ML-r2SCAN+rVV10 gives HfO2–Nb2O5–Ta2O5–Al2O3 glass (54 mol% HfO2, 26.3 mol% Nb2O5, 10.9 mol% Ta2O5, 8.8 mol% Al2O3) (remark: a learned potential made the glass) a formation energy per atom of -3.22 eV per atom.
ML-r2SCAN+rVV10 predicts that Se70As16Sb11Si3 glass (remark: a learned potential made the glass) has a formation energy per atom of -0.07 eV per atom.
ML-r2SCAN+rVV10 gives SiO2–Na2O–ZrO2 glass (67.8 mol% SiO2, 17 mol% Na2O, 15.2 mol% ZrO2) (remark: a learned potential made the glass) a formation energy per atom of -2.93 eV per atom.
ML-r2SCAN+rVV10 gives B0.56Si0.33Al0.11O0.76N0.6 glass (remark: a learned potential made the glass) a formation energy per atom of -1.90 eV per atom.
ML-r2SCAN+rVV10 predicts that Al0.7Si0.3O0.84N0.54 glass (remark: a learned potential made the glass) has a formation energy per atom of -2.35 eV per atom.
ML-r2SCAN+rVV10 predicts that C68H25Si7 glass (2.224 g/cc) (remark: a learned potential made the glass) has a formation energy per atom of 0.32 eV per atom.
ML-r2SCAN+rVV10 predicts that ZnO–In2O3–SiO2–SnO2 glass (74.6 mol% ZnO, 8.1 mol% In2O3, 11.9 mol% SiO2, 5.4 mol% SnO2) (remark: a learned potential made the glass) has a formation energy per atom of -1.81 eV per atom.
ML-r2SCAN+rVV10 predicts that ZrO2-La2O3 glass (molar ratio 97.4:2.6) (remark: a learned potential made the glass) has a formation energy per atom of -3.68 eV per atom.
ML-r2SCAN+rVV10 gives amorphous La34Sc26Hf24Al16 oxynitride with 40% N (remark: a learned potential made the glass) a formation energy per atom of -2.81 eV per atom.
ML-r2SCAN+rVV10 predicts that B9C59Si32 glass (2.629 g/cc) (remark: a learned potential made the glass) has a formation energy per atom of 0.38 eV per atom.
ML-r²SCAN predicts that W47Hf47Ti6 glass (remark: a learned potential made the glass) has a formation energy per atom of 0.23 eV per atom.
ML-r2SCAN+rVV10 predicts that amorphous Mg91H9 at 2.099 g/cm³ (remark: a learned potential made the glass) has a formation energy per atom of 0.09 eV per atom.
ML-r2SCAN+rVV10 predicts that ZrO2–Ta2O5–SiO2–TiO2 glass (43.8 mol% ZrO2, 12.4 mol% Ta2O5, 22.5 mol% SiO2, 21.3 mol% TiO2) (remark: a learned potential made the glass) has a formation energy per atom of -3.29 eV per atom.
ML-r2SCAN+rVV10 gives amorphous Sn17Ge6Se77 (remark: a learned potential made the glass) a formation energy per atom of -0.15 eV per atom.
ML-r²SCAN gives Al65Ge35 glass (remark: a learned potential made the glass) a formation energy per atom of 0.11 eV per atom.
ML-r2SCAN+rVV10 predicts that ZnO–Al2O3–Ta2O5–P2O5 glass (65.8 mol% ZnO, 18.8 mol% Al2O3, 13.4 mol% Ta2O5, 2 mol% P2O5) (remark: a learned potential made the glass) has a formation energy per atom of -2.49 eV per atom.
ML-r2SCAN+rVV10 predicts that P2O5–Nb2O5–WO3 glass (62.5 mol% P2O5, 16.1 mol% Nb2O5, 21.4 mol% WO3) (remark: a learned potential made the glass) has a formation energy per atom of -2.32 eV per atom.
ML-r2SCAN+rVV10 gives amorphous W97K3 oxide (remark: a learned potential made the glass) a formation energy per atom of -2.21 eV per atom.
ML-r²SCAN predicts that Pt73Co17B10 glass (remark: a learned potential made the glass) has a formation energy per atom of -0.13 eV per atom.
ML-r²SCAN gives Mo79Al21 glass (remark: a learned potential made the glass) a formation energy per atom of 0.15 eV per atom.
ML-r²SCAN gives amorphous Co86B8Ta6 (remark: a learned potential made the glass) a formation energy per atom of 0.07 eV per atom.
ML-r2SCAN+rVV10 predicts that amorphous Y76Sb16Al8 oxide (remark: a learned potential made the glass) has a formation energy per atom of -3.39 eV per atom.
ML-r2SCAN+rVV10 gives In2O3-SnO2-Al2O3-Ga2O3 glass (molar ratio 68.8:21.4:5.4:4.5) (remark: a learned potential made the glass) a formation energy per atom of -1.87 eV per atom.
ML-r2SCAN+rVV10 predicts that Se57S23Ge20 glass (remark: a learned potential made the glass) has a formation energy per atom of -0.10 eV per atom.
ML-r²SCAN gives Fe34Co31Mg21B14 glass (remark: a learned potential made the glass) a formation energy per atom of 0.04 eV per atom.
ML-r2SCAN+rVV10 predicts that amorphous Ag27Ga10Te63 (remark: a learned potential made the glass) has a formation energy per atom of -0.05 eV per atom.
ML-r2SCAN+rVV10 predicts that Al0.43Hf0.33Si0.24O1.09N0.47 glass (remark: a learned potential made the glass) has a formation energy per atom of -2.69 eV per atom.
ML-r²SCAN predicts that Si86B10Mo4 glass (remark: a learned potential made the glass) has a formation energy per atom of 0.27 eV per atom.
ML-r2SCAN+rVV10 predicts that Al2O3–SnO2 glass (60 mol% Al2O3, 40 mol% SnO2) (remark: a learned potential made the glass) has a formation energy per atom of -2.76 eV per atom.
ML-r2SCAN+rVV10 predicts that amorphous Al56Lu44 oxide (remark: a learned potential made the glass) has a formation energy per atom of -3.48 eV per atom.
ML-r2SCAN+rVV10 predicts that amorphous In66Sn26Mg8 oxide (remark: a learned potential made the glass) has a formation energy per atom of -1.84 eV per atom.
ML-r2SCAN+rVV10 gives amorphous Si26S51Se23 (remark: a learned potential made the glass) a formation energy per atom of -0.45 eV per atom.